{"formula": "AgSbSe₂", "sg": "Pnma", "case": "Agᵢ center", "xc": "ML-DFT-HSE06", "remark": "further charges may be stable", "(0/1+) defect level above the top of the valence band [eV]": 1.36}
{"formula": "GeO₂", "sg": "P2₁/c", "case": "Sb(Ge) center", "xc": "ML-DFT-HSE06", "remark": "further charges may be stable", "(0/1+) defect level above the top of the valence band [eV]": 3.83}
{"formula": "LaMgO₆SrTa", "sg": "Pc", "case": "Al(Mg) center", "xc": "ML-DD-RSH-CAM", "remark": "further charges may be stable", "(0/1+) defect level above the top of the valence band [eV]": 6.11}
{"formula": "Ag₂O₇W₂", "sg": "P-1", "case": "Agᵢ center", "xc": "ML-DFT-HSE06", "remark": "further charges may be stable", "(0/1+) defect level above the top of the valence band [eV]": 2.66}
{"formula": "AgInTe₃Zn", "sg": "Cm", "case": "In(Zn) center", "xc": "ML-DFT-HSE06", "remark": "further charges may be stable", "(0/1+) defect level above the top of the valence band [eV]": 1.02}
{"formula": "Sc6WO12", "sg": "R-3", "case": "interstitial H", "xc": "ML-DFT-HSE06", "remark": "further charges may be stable", "(0/1+) defect level above the top of the valence band [eV]": 3.74}
{"formula": "Mg₃SeTe₂", "sg": "Cc", "case": "F(Se) center", "xc": "ML-DFT-HSE06", "remark": "further charges may be stable", "(0/1+) defect level above the top of the valence band [eV]": 2.42}
{"formula": "GeTe", "sg": "R3m", "case": "As(Ge) center", "xc": "ML-r2SCAN+rVV10 with HSE06 band edges", "remark": "further charges may be stable", "(0/1+) defect level above the top of the valence band [eV]": 0.58}